Approximate values: calculated results with some random noise added.

We report the approximate HSE06 + spin-orbit coupling segregation energy relative to the bulk for Se_Si in the amorphous layer of the a-Ti0.50(Si,Ge)0.50/Si0.5Ge0.5 contact (wide sample 1, site 1, neighbors: 3 Ge + 1 Si) as about -2.50 eV.
We consider Sn for Si in plane 4 (site 1, with 4 Si as neighbours) at a contact of amorphous Ni0.50Si0.50 on Si, sample 2, for which the approximate r2SCAN (VASP, relaxed) segregation energy relative to the bulk is 0.04 eV.
For a-Mo0.33Si0.67/Si (contact sample 2, dopant: Sn_Si, plane 3, site 3, NN: 4 Si), the segregation energy relative to the bulk expected from approximate HSE06 (Ansatz, unrelaxed, spin orbit: False) is -0.22 eV.
System: P for Si in plane 2 (site 1, with 1 Ti and 4 Si as neighbours) at a contact of amorphous Ti0.50Si0.50 on Si, sample 11; functional: approximate HSE06 + spin-orbit coupling; segregation energy relative to the bulk: -0.39 eV.
The segregation energy relative to the bulk obtained with approximate r2SCAN (Ansatz, on VASP's structure) for the amorphous Ti0.50(Si,Ge)0.50 contact to Si0.5Ge0.5 with Si replaced by Sb at film site 22 (neighbouring atoms 7 Ti, 1 Ge and 1 Si, wide sample 4) is about -0.81 eV.
What does approximate r2SCAN (Ansatz, on VASP's structure, force limit: 0.01) give for the segregation energy relative to the bulk of an amorphous Ti0.50(Si,Ge)0.50 contact to Si0.5Ge0.5 with Ge replaced by Se in the film (site 12 of wide sample 7, neighbors: 4 Ti, 2 Ge)? about -1.89 eV.
In the approximate r2SCAN (VASP, relaxed) description of Ga_Si at the a-Ti0.50(Si,Ge)0.50/Si0.5Ge0.5 contact (sample 14, plane 4, site 1, neighbours: 2 Ge, 2 Si), the segregation energy relative to the bulk is -0.50 eV.
At the approximate HSE06 + spin-orbit coupling level, the segregation energy relative to the bulk for a-Ti0.33Si0.67/Si (contact sample 2, dopant: As_Si, plane 2, site 1, NN: 4 Si) is about -0.97 eV.
Based on approximate HSE06 (VASP, unrelaxed, k points: 2), the segregation energy relative to the bulk for a-Ni0.50Si0.50/Si (contact sample 2, dopant: P_Si, plane 2, site 2, NN: 4 Si) is estimated at about -0.6 eV.
Result for a-Ti0.50Si0.50/Si (contact sample 22, dopant: Ga_Si, plane 3, site 2, NN: 4 Si), approximate r2SCAN (VASP, relaxed, force limit: 0.01) level, segregation energy relative to the bulk: about -0.27 eV.
Turning to the Sn-doped a-Ti0.50Si0.50/Si contact (wide-cell sample 9, dopant on Si site 8 in plane 4, with 4 Si neighbors), the approximate r2SCAN (VASP, relaxed) segregation energy relative to the bulk amounts to 0.1 eV.
Approximate r2SCAN (Ansatz, unrelaxed) puts the segregation energy relative to the bulk for S_Si at the a-Ti0.33(Si,Ge)0.67/Si0.5Ge0.5 contact (sample 4, plane 3, site 2, neighbours: 1 Ge, 3 Si) at -0.27 eV.
The segregation energy relative to the bulk that approximate r2SCAN (VASP, relaxed) assigns to S for Si in plane 3 (site 2, with 4 Si as neighbours) at a contact of amorphous Ti0.50Si0.50 on Si, sample 21 is -1.21 eV.
With exchange and correlation described by approximate HSE06 + spin-orbit coupling, the segregation energy relative to the bulk for a-Ti0.50Si0.50/Si (contact sample 20, dopant: Se_Si, plane 1, site 1, NN: 4 Si) is about -1.17 eV.
For substitutional Sb on Si site 3 (1 Ti, 2 Ge and 2 Si neighbors) in plane 2 of the amorphous Ti0.62(Si,Ge)0.38/Si0.5Ge0.5 interface (sample 2), the approximate HSE06 + spin-orbit coupling segregation energy relative to the bulk is -1.71 eV.
The segregation energy relative to the bulk obtained with approximate HSE06 + spin-orbit coupling for P for Si in plane 4 (site 1, with 4 Si as neighbours) at a contact of amorphous Ni0.50(Si,Ge)0.50 on Si0.5Ge0.5, sample 3 is -0.69 eV.
Approximate r2SCAN (Ansatz, unrelaxed, k points: 2, spin orbit: False) segregation energy relative to the bulk for Sb in a void on the film side of the a-Ti0.50Si0.50/Si interface (sample 23, site 1, coordinated by 4 Ti and 5 Si): about 0.30 eV.
